crystal & symmetry & method & elastic modulus c12 [GPa] \\
\hline
Pd2IrGa2ZnV & #1 & ML-DFT (r2SCAN) & 140 \\